a-SiO₂/(V,Pa)Ox/a-HfO₂ (V:Pa = 75:25 in the interlayer) | ML-r2SCAN (remark: a learned potential made the glass; this method failed a lab check; the HfO2 is largely crystalline) | threshold shift: -0.247 V
AsPSrZn₂(310) surface (I4/mmm) | ML-r2SCAN | ionization energy: 3.78 eV
Pnma Co2Si(001) on P21/c As2Se3(010) | ML-r2SCAN+rVV10 with HSE06 band edges (remark: this method failed a lab check) | electron barrier: 1.28 eV
Gd₁₂N₃O₁₂Sb (I4₁/acd) | ML-r2SCAN | estimated band gap: 0.90 eV
Hf2Pd on GaAs(001) | ML-r2SCAN with HSE06 band edges (remark: this method failed a lab check) | electron barrier: 0.49 eV
Pt₂Ga₃ contact to InGaAs₂(110) | ML-r2SCAN | interface energy: 0.74 J/m²
GeSeV (I4/mmm) | ML-r2SCAN | bulk modulus: 87 GPa
double-layer WS₂ | ML-r2SCAN+rVV10 (remark: this method failed a lab check) | work of separation: 0.344 J/m²
amorphous Co49W36N15 | ML-r2SCAN (remark: a learned potential made the glass; the modulus is about 15% above a fully relaxed glass's) | Young's modulus: 191 GPa
FS₇ (P2₁/c) | ML-r2SCAN+rVV10 | estimated band gap: 2.08 eV
Au in Ni at 850 K | ML-r2SCAN | free energy of segregation to grain boundaries: -0.59 eV
KTa₀.₅Nb₀.₅O₃/YScO₃ on a (001) KNbO₃ substrate | an ML model of a dielectric-dependent hybrid + SOC (remark: this method failed a lab check) | electron barrier from the first layer into the second: 3.27 eV
Ga₂Sn₅Te₈ (I4/mmm) | ML-r2SCAN | estimated band gap: 0.00 eV
Ga₂₁Rh₄(111) surface (Cmce) | ML-r2SCAN | surface energy: 0.89 J/m2
amorphous Ge24Sb10Se45Te21 | ML-r2SCAN+D3 (remark: a learned potential made the glass) | formation energy: -0.11 eV/atom
LiPd3 (Imm2) | ML-r2SCAN | shear modulus: 44.9 GPa